Machine-learning estimates, not calculations

Sc(0001) on KBr(110) (rock salt structure) by ML-r2SCAN+rVV10 (remark: this method failed a lab check: a work of adhesion's change between two substrates) → W_sep 0.6 J/m^2
P-1 HfZrO4(001) [baddeleyite (001)] on R-3m SnSb2Te4(0001) by ML-r2SCAN+rVV10 → W_sep 0.4 J/m^2
La(001) on C-ended Ti3AlC(111) (antiperovskite type) by ML-r2SCAN+rVV10 (remark: this method has passed no lab check, and failed one on pairs that react) → W_sep 3 J/m^2
Cmcm HfSi2(010) on P4/mbm RbAlF4(111) by ML-r2SCAN+rVV10 (remark: this method failed a lab check: work of separation) → W_sep 1 J/m^2
film of trigonal Er2O2Se(01-11) on cubic MnS(100) by ML-r2SCAN+rVV10 → W_sep 1 J/m^2
film of cubic NbC(100) on fcc Rh(111) by ML-r2SCAN+rVV10 → W_sep 3.7 J/m^2
P6/mmm TaB2(10-11) on P42/mnm V8N(110) by ML-r2SCAN+rVV10 → W_sep 4.6 J/m^2
Imma BaAg2(011) on P63mc MgTe(10-10) by ML-r2SCAN+rVV10 (remark: this method failed a lab check: work of separation) → W_sep 0.7 J/m^2
film of orthorhombic W2C(101) on hexagonal PdTe(10-11) by ML-r2SCAN+rVV10 → W_sep 3.2 J/m^2
Ca(111) on MoSi2(101) (molybdenum disilicide type) by ML-r2SCAN+rVV10 (remark: this method has passed no lab check, and failed one on pairs that react) → W_sep 2.3 J/m^2
film of MAX-phase Ti2AlN(0001) on tetragonal ZrSiSe(001) by ML-r2SCAN+rVV10 → W_sep 2.7 J/m^2
film of δ-Ni2Si(001) on rhombohedral Ga2O3(01-12) by ML-r2SCAN+rVV10 (remark: this method failed a lab check: work of separation) → W_sep 1.9 J/m^2
Ag(001) on MgWO4(010) (wolframite type) by ML-r2SCAN+rVV10 (remark: this method failed a lab check: a work of adhesion's change between two substrates) → W_sep 0.6 J/m^2
film of TaN(10-11) (P-6m2) on trigonal TiTe2(0001) by ML-r2SCAN+rVV10 → W_sep 1.9 J/m^2
film of cubic LaMg2(100) on cubic CsAu(100) by ML-r2SCAN+rVV10 (remark: this method failed a lab check: work of separation) → W_sep 1.4 J/m^2
film of cubic GaAs(110) on sulvanite-type Cu3VSe4(110) by ML-r2SCAN+rVV10 → W_sep 0.8 J/m^2
film of tetragonal CuAu(101) on trigonal Ag2F(10-10) by ML-r2SCAN+rVV10 → W_sep 1.6 J/m^2
Fd-3m C(100) on Pm-3m CsPbBr3(110) by ML-r2SCAN+rVV10 → W_sep 0.7 J/m^2
film of tetragonal W5Si3(110) on rhombohedral NaHF2(01-12) by ML-r2SCAN+rVV10 (remark: this method failed a lab check: work of separation) → W_sep 1 J/m^2
Fm-3m K2Te(110) on F-43m TiPtGe(110) by ML-r2SCAN+rVV10 → W_sep 1.1 J/m^2
film of rhombohedral Pt2Te3(0001) on hexagonal Al5C3N(0001) by ML-r2SCAN+rVV10 (remark: this method failed a lab check: work of separation) → W_sep 0.4 J/m^2
Pm-3m MgAu(100) on Fm-3m NbN(100) by ML-r2SCAN+rVV10 → W_sep 2.3 J/m^2
P-62m Pt2Ge(10-10) on Pnma TiB(210) by ML-r2SCAN+rVV10 → W_sep 4.3 J/m^2
film of cubic Laves phase HfMo2(100) on antifluorite Na2O(110) by ML-r2SCAN+rVV10 (remark: this method failed a lab check: work of separation) → W_sep 2.3 J/m^2